Surrogate-model predictions

| Crystal | Symmetry | Case | Theory | Result |
|---|---|---|---|---|
| rock-salt MgO | - | Cu_Mg-Lu_Mg pair | ML-HSE06 | complex binding energy, Cu_Mg(+1) + Lu_Mg(+1) → Cu_Mg–Lu_Mg(+2) -0.29 eV |
| bixbyite In2O3 | - | In monovacancy as a nearest neighbour of an extra O atom between lattice sites | ML-HSE06 | pair binding energy for a Fermi level at mid-gap 1.73 eV |
| C | Fd-3m | F substituting for C immediately neighbouring interstitial F | surrogate HSE06 | binding energy of the 0 complex 4.39 eV |
| cubic Sc2O3 | - | nearest-neighbour configuration of the Al-on-Sc substitution and one Sn atom in place of a host Sc atom | ML-HSE06 | association energy for Al_Sc(0) + Sn_Sc(-1) → Al_Sc–Sn_Sc(-1) 0.22 eV |
| tetragonal SrTiO3 | I4/mcm | Re-on-Ti substitution and a single Y atom replacing Sr on neighbouring sites | surrogate HSE06 | energy released by the reaction Re_Ti(0) + Y_Sr(+1) → Re_Ti–Y_Sr(+1) -0.07 eV |
| bixbyite Y2O3 | - | F on O's site next to Nb on Y's site | surrogate HSE06 | binding energy (positive if they attract) (between neutral defects) 0.32 eV |
| alpha-SnO | P4/nmm | nearest-neighbor pair of Y at a Sn site and a Cu atom occupying a Sn site | surrogate HSE06 | pair binding energy at total charge 0 0.38 eV |
| zinc-blende GaSb | - | Be_Ga-C_i pair | ML-estimated HSE06 | binding energy (positive if they attract) (between neutral defects) 0.5 eV |
| α-quartz SiO2 | - | B occupying one Si site immediately neighbouring one Na atom in place of a host Si atom | estimated HSE06 | binding energy (attraction positive) for B_Si(-1) + Na_Si(0) → B_Si–Na_Si(-1) 2.14 eV |
| quartz-type GeO2 | - | S on O's site next to interstitial Ni | ML-HSE06 | binding energy (Fermi level at mid-gap) 0.37 eV |
| cubic BN | - | Be_B-F_N complex | ML-estimated HSE06 | stabilization energy of the pair in Be_B(-1) + F_N(+2) → Be_B–F_N(+1) 2.45 eV |
| wurtzite GaN | - | interstitial O and one S atom in place of a host N atom side by side | ML-estimated HSE06 | binding energy (positive if they attract) (Fermi level at the valence band's top) -0.4 eV |
| zinc-blende SiGe | F-43m | In_Si-Be_i pair, an ordered alloy | ML-predicted HSE06 | binding energy with pair and constituents neutral 0.71 eV |
| β-Ga2O3 | C2/m | Re_Ga-Cl_i complex | surrogate HSE06 | energy gain upon Re_Ga(+1) + Cl_i(0) → Re_Ga–Cl_i(+1) 0.63 eV |
| beta-Si3N4 | - | complex of Al substituting for Si and Y substituting for Si | ML-estimated HSE06 | binding energy (positive if they attract) (Al_Si(-1) + Y_Si(-1) → Al_Si–Y_Si(-2)) -0.72 eV |
| zircon, ZrSiO4 | - | Hf in place of one Si atom next to a V_O vacancy | surrogate HSE06 | binding energy (positive if they attract) (Hf_Si(0) + v_O(-2) → Hf_Si–v_O(-2)) 0.95 eV |